Estimates for ideal, clean interfaces

ML-predicted r²SCAN+rVV10 predicts that Pnma Ru2Si(001) on Im-3m Nb(111) has a work of separation of 5.29 J/m². ML-predicted r²SCAN+rVV10 gives the tetragonal TaO2(100)/orthorhombic GeSe(100) interface (remark: this method failed a lab check: work of separation) a work of separation of 0.42 J/m². ML-predicted r²SCAN+rVV10 predicts that the cubic InTe(100)/cubic ErSb(100) interface has a work of separation of 0.99 J/m². ML-predicted r²SCAN+rVV10 gives the tetragonal TiGa3(101)/trigonal SiO2(10-10) interface (remark: this method failed a lab check: work of separation) a work of separation of 2.61 J/m². ML-predicted r²SCAN+rVV10 predicts that the cubic NiMnSb(110)/tetragonal MgF2(110) interface (remark: this method failed a lab check: work of separation) has a work of separation of 0.5 J/m². ML-predicted r²SCAN+rVV10 gives the orthorhombic FeAl6(100)/cubic YbHg(110) interface a work of separation of 2.15 J/m². ML-predicted r²SCAN+rVV10 predicts that Fd-3m LiZn(110) on P2/c InTaO4(110) (remark: this method failed a lab check: work of separation) has a work of separation of 2.12 J/m². ML-predicted r²SCAN+rVV10 predicts that the orthorhombic RuB2(100)/tetragonal Sr3Ti2O7(001) interface (remark: this method failed a lab check: work of separation) has a work of separation of 1.02 J/m². ML-predicted r²SCAN+rVV10 gives Fm-3m Pt(110) on R-3m RbTmO2(10-14) (remark: this method failed a lab check: work of separation) a work of separation of 1.38 J/m². ML-predicted r²SCAN+rVV10 gives the orthorhombic Mo2C(010)/hexagonal LaZn5(11-21) interface a work of separation of 3.43 J/m². ML-predicted r²SCAN+rVV10 predicts that the orthorhombic ZrPtGe(101)/hexagonal Nb2AlC(0001) interface has a work of separation of 4.5 J/m². ML-predicted r²SCAN+rVV10 gives the cubic CuAu3(100)/hexagonal PtSn(10-10) interface a work of separation of 2.09 J/m².